Estimates for ideal, clean interfaces

[surrogate r²SCAN+rVV10] tetragonal CuInS₂ (101) on top of trigonal MgBr₂ (0001): separation work = 0.17 J/m²